| Formula | Space group | System | Method | Upper cut-off frequency enclosing 50% of the integrated spectral thermal conductivity κ(ω) [cm^-1] |
|---|---|---|---|---|
| BaCuTbSe3 | P2 | at T = 300 K | ML-DFT-r2SCAN | 34.5 |
| CaScGaTiO6 | Pc | at T = 300 K | ML-r2SCAN+U | 73.4 |
| Ba3Ta2ZnWO12 | P-1 | at T = 300 K | ML-r2SCAN+U | 49.3 |
| Sc2BiB3O9 | R-3 | at T = 300 K | ML-r2SCAN+rVV10 | 64.5 |
| delafossite SmCuO2 | - | at T = 300 K | ML-DFT-r2SCAN | 45.3 |
| beta-SnB4O7 | - | at T = 300 K | ML-DFT-r2SCAN | 157 |
| NiSnSe3 | Pnma | at T = 300 K | ML-r2SCAN+rVV10 | 47.4 |
| W3MoSe6N2 | P3m1 | at 300 K | ML-r2SCAN+rVV10 | 80.3 |
| Li2CaV4O12 | P4/nbm | at T = 300 K | ML-DFT-r2SCAN | 56.5 |
| Mg2HfSnN4 | P2/m | at 300 K | ML-DFT-r2SCAN | 81.5 |
| In2AlVSe6 | R3 | at T = 300 K | ML-r2SCAN+U | 34.4 |
| BAlO3 | C2/m | at 300 K | ML-DFT-r2SCAN | 158 |
| Sc2WO6 | P212121 | at 300 K | ML-DFT-r2SCAN | 54.3 |
| CaSnO3 | R-3 | at T = 300 K | ML-DFT-r2SCAN | 67.6 |
| TlDyS2 | R-3m | at T = 300 K | ML-r2SCAN+rVV10 | 57.4 |
| BaLa2Si3O10 | P-1 | at 300 K | ML-DFT-r2SCAN | 45.1 |
| SrCrO4 | I41/amd | at T = 300 K | ML-DFT-r2SCAN | 54.8 |
| Ba4Mn3HfO12 | R-3m | at T = 300 K | ML-r2SCAN+U | 60.0 |
| LuO2 | C2/c | at T = 300 K | ML-DFT-r2SCAN | 70.4 |
| RbTbZnTe3 | Cmcm | at T = 300 K | ML-r2SCAN+rVV10 | 31.8 |
| Mg2TaO4 | Cm | at T = 300 K | ML-r2SCAN+U | 62.0 |
| Cd2N3I | C2/c | at T = 300 K | ML-r2SCAN+rVV10 | 31.0 |
| Sr2BP2Br | P63/m | at T = 300 K | ML-DFT-r2SCAN | 40.9 |
| FrMnF3 | Pm-3m | at T = 300 K | ML-r2SCAN+U | 50.0 |
| Ca3SbAs | P63/mmc | at T = 300 K | ML-r2SCAN+rVV10 | 52.0 |
| K2BSO4F3 | P-1 | at 300 K | ML-DFT-r2SCAN | 44.9 |
| SrRuO4 | I41/a | at T = 300 K | ML-DFT-r2SCAN | 54.1 |
| SbInO3 | Pnma | at T = 300 K | ML-DFT-r2SCAN | 53.9 |
| SiNb(BO3)2 | R-3c | at 300 K | ML-r2SCAN+U | 112 |
| RbLa2Cl7 | Pnma | at T = 300 K | ML-r2SCAN+rVV10 | 29.8 |
| SrMnPtSe6 | P312 | at T = 300 K | ML-DFT-r2SCAN | 42.0 |
| Mg6BaNiO8 | P4/mmm | at T = 300 K | ML-r2SCAN+U | 83.9 |